Surrogate-model predictions

monoclinic HfO2 (P21/c), vacancy of O next to interstitial Cr / ML-HSE06 / binding energy for (V_O–Cr_i)^•• from V_O^• + Cr_i^• (positive if bound): 1.05 eV